Predictions of a model fitted to DFT for materials that may not exist (not calculations):

With ML-DFT-r2SCAN, we obtain for V₂Co₃Ti₂ [Cmmm, no. 65] a Re(ε) at 633 nm of 9.7.
Calculations on Sr2IrZn5 [I4mm] with ML-DFT-r2SCAN yield a Re(ε) at 633 nm of -7.4.
Calculations on La₂Pt₄SbAs₃ [P-4m2, no. 115] with ML-DFT-r2SCAN yield a Re(ε) at 633 nm of 3.6.
Calculations on Ba₂Ca₂Zn₃ [Imm2, no. 44] with ML-DFT-r2SCAN yield a Re(ε) at 633 nm of -8.5.
Calculations on Pd₂Ir₃Ga [C2/m, no. 12] with ML-DFT-r2SCAN yield a Re(ε) at 633 nm of -17.1.
With ML-DFT-r2SCAN, we obtain for Sr₂CuZn [Amm2, no. 38] a Re(ε) at 633 nm of -9.1.
Calculations on SmAl2Ge2 [I4/mmm] with ML-DFT-r2SCAN yield a Re(ε) at 633 nm of 1.2.
Calculations on SrGd₅Y₂Pt₅ [P4/mbm, no. 127] with ML-DFT-r2SCAN yield a Re(ε) at 633 nm of -3.7.
Calculations on YTiIr₂Al [I-4m2, no. 119] with ML-DFT-r2SCAN yield a Re(ε) at 633 nm of 5.0.
With ML-DFT-r2SCAN, we obtain for ScRh₃Pt₄ [Pm, no. 6] a Re(ε) at 633 nm of -14.2.
With ML-r²SCAN+rVV10, we obtain for MnIn₆Sb₂ [P-62m, no. 189] a Re(ε) at 633 nm of -19.1.
Calculations on Tm₂Fe₄GaP₃ [P-4m2, no. 115] with ML-DFT-r2SCAN yield a Re(ε) at 633 nm of 2.7.
Calculations on BaMg₄Te₂Au [R-3m, no. 166] with ML-DFT-r2SCAN yield a Re(ε) at 633 nm of 4.5.
With ML-r²SCAN+rVV10, we obtain for LaO3 [P21/m] a Re(ε) at 633 nm of 2.2.
Calculations on MgCrNiGe₄Mo₃ [P6₃mc, no. 186] with ML-DFT-r2SCAN yield a Re(ε) at 633 nm of 8.0.
With ML-DFT-r2SCAN, we obtain for Ta₅As₃ [Cmmm, no. 65] a Re(ε) at 633 nm of 1.8.